Surrogate-model predictions

crystal; space group; system; functional; result
TiSi2; -; Mg_Si-V_Si pair, C54; ML-r2SCAN; migration enthalpy 1.17 eV
InGaAs2; -; 0 state of Si_As + V_As complex, ordered zinc-blende; surrogate HSE06; energy barrier for diffusion (excluding formation) 2.36 eV
GeO2; P42/mnm; B migration by the interstitial mechanism, rutile, charge +1; ML-predicted r2SCAN; migration energy 1.36 eV
fcc Au; -; C_Au + V_Au complex; ML-predicted r2SCAN; diffusion barrier 0.53 eV
La2O3; P-3m1; +2 state of Re_int, hexagonal; ML-predicted HSE06; migration barrier 1.91 eV
fcc Al; -; substitutional K on the Al sublattice diffusing with a Al vacancy; surrogate r2SCAN; activation energy for migration 1.47 eV
AlAs; F-43m; vacancy-mediated Cl_As (V_As partner) with charge +1, zinc-blende; estimated r2SCAN; migration barrier 2.57 eV
ZrO2; P42/nmc; Ag_int in charge state +1, tetragonal; ML-estimated HSE06; long-range migration barrier 1.07 eV
ZnS; -; Sn in interstitial configuration with charge +4, zinc-blende; estimated HSE06; energy barrier for diffusion (excluding formation) 1.92 eV
4H-SiC; -; La on the Si site paired with a Si vacancy carrying total charge 0; ML-estimated HSE06; migration barrier 5.71 eV
Si; -; Ti_Si–V_Si pair with charge -1, diamond-cubic; surrogate r2SCAN; long-range migration barrier 1.83 eV
Si2N2O; Cmc21; vacancy-assisted Te on N sites (with V_N), q = 0, orthorhombic; ML-estimated r2SCAN; migration barrier 4.66 eV
β-Ga2O3; -; K on the Ga site paired with a Ga vacancy carrying total charge -5; ML-estimated HSE06; migration barrier 2.27 eV
HfO2; P21/c; Y on interstitial sites, q = +1, monoclinic; surrogate r2SCAN; migration barrier 2.5 eV
Pt; Fm-3m; Pt-site Be with an adjacent Pt vacancy, fcc; ML-r2SCAN; diffusion barrier 0.81 eV
LaAlO3; R-3c; diffusing Zr interstitials carrying total charge +2, rhombohedral; surrogate r2SCAN; migration enthalpy 2.2 eV